Surrogate-model predictions

With ML-predicted HSE06, we obtain for a complex of Ga in place of one O atom and a Nb_Ce substitution in fluorite CeO2 (remark: shallow levels aren't counted) a +2/+1 thermodynamic level (from VBM) of 2.26 eV.

Calculations on the first-neighbour pair formed by an extra Co atom between lattice sites and K on the Hf sublattice in monoclinic HfO2 with ML-HSE06 (remark: shallow levels aren't counted) yield an energy of the +3/+2 transition below the conduction band bottom of 5.41 eV.

With surrogate HSE06, we obtain for the first-neighbour pair formed by Se occupying one O site and interstitial Mn in monoclinic ZrO2 in P21/c an association energy for Se_O(0) + Mn_i(+3) → Se_O–Mn_i(+3) of 0.48 eV.

Calculations on the +1 state of interstitial Pd atoms in CaF2 in Fm-3m (fluorite-type) with ML-estimated HSE06 yield a migration energy of 1.62 eV.

With ML-predicted HSE06, we obtain for the 1NN complex of the Fe-on-Ga substitution with Ag on the Ga sublattice in β-Ga2O3 in C2/m (remark: shallow levels aren't counted) a ε(+1/0) measured down from the conduction band edge of 3.39 eV.

With surrogate HSE06, we obtain for Te on O's site next to interstitial F in cubic Sc2O3 in Ia-3 (remark: shallow levels aren't counted) a thermodynamic +5/+3 level above the valence band of 0.38 eV.

With surrogate hybrid DFT (HSE06), we obtain for interstitial K next to interstitial vanadium (V, which isn't a vacancy) in C in Fd-3m (remark: shallow levels aren't counted) a transition level above valence band (+3/+2) of 1.06 eV.

With surrogate r2SCAN, we obtain for Mn(Ge) diffusing via V(Ge) with charge -3 in rutile GeO2 a hopping barrier for long-range diffusion of 3.05 eV.

Calculations on migration of interstitial oxygen in InP in F-43m (zinc-blende, charge -2) with ML-predicted r2SCAN yield a migration barrier of 1.86 eV.

Calculations on the +1 state of the Si interstitial in GaP in F-43m (zinc-blende) with ML-estimated r2SCAN yield a kinetic barrier to long-range diffusion of 0.96 eV.

Calculations on the Na_Si-Si_N complex in β-Si3N4 with ML-HSE06 (remark: shallow levels aren't counted) yield a transition level below conduction band (0/-1) of 2.48 eV.

Calculations on the I_O–V_O complex carrying total charge +3 in BeO (wurtzite) with estimated HSE06 yield a migration energy of 3.61 eV.

Calculations on the F_i defect and Ag substituting for Zn on neighbouring sites in InGaZnO4 in P2/m (an ordered alloy) with surrogate HSE06 (remark: shallow levels aren't counted) yield a -1/-2 level relative to the VBM of 1.57 eV.

Calculations on W substituting for Al and the Na_i defect on neighbouring sites in θ-Al2O3 in C2/m with estimated HSE06 yield an energy released by the reaction W_Al(+1) + Na_i(+1) → W_Al–Na_i(+2) of -0.41 eV.

With surrogate HSE06, we obtain for substitutional Y on the Ga site next to the As-on-N substitution in alpha-GaN (remark: shallow levels aren't counted) a (+2/+1) level measured from the valence band maximum of 0.12 eV.

With estimated HSE06, we obtain for Na occupying one B site immediately neighbouring La at a site normally held by B in zinc-blende BAs (remark: shallow levels aren't counted) a ε(+1/0) referenced to the valence band edge of 0.05 eV.

With ML-HSE06, we obtain for a complex of Be on the Ge sublattice and one Sb atom in place of a host Ge atom at nearest-neighbour separation in Ge-I a defect-pair binding energy for Be_Ge(-2) + Sb_Ge(+1) → Be_Ge–Sb_Ge(-1) of 0.76 eV.

Calculations on a complex of Al substituting for Zn and the Zn monovacancy at nearest-neighbour separation in cubic ZnSe with ML-predicted HSE06 yield a binding energy when E_F lies at the valence band's top of 0.25 eV.

With estimated HSE06, we obtain for Mo on Al's site next to S on N's site in wurtzite AlN a pair binding energy for a Fermi level at the valence band's top of -1.71 eV.

With estimated HSE06, we obtain for a H_i interstitial beside zinc on the silicon site in 3C-SiC (remark: shallow levels aren't counted) a transition level below conduction band (0/-1) of 1.77 eV.

Calculations on N replacing an O atom next to substitutional P on the O sublattice in bixbyite In2O3 in Ia-3 with surrogate HSE06 yield a complex binding energy, N_O(+2) + P_O(+3) → N_O–P_O(+5) of 1.62 eV.

Calculations on substitutional Br on the Te sublattice paired with a Ge atom occupying a Cd site in zinc-blende CdTe in F-43m with ML-estimated HSE06 (remark: shallow levels aren't counted) yield a charge transition level (+3/+1) below the conduction band minimum of 1.25 eV.

Calculations on interstitial Cr next to interstitial H in alpha-quartz SiO2 with ML-estimated HSE06 (remark: shallow levels aren't counted) yield a position of the 0/-1 level above the VBM of 6.6 eV.

Calculations on Pt_Ir + V_Ir complex in fcc Ir with surrogate r2SCAN yield a rate-limiting migration barrier of 2.55 eV.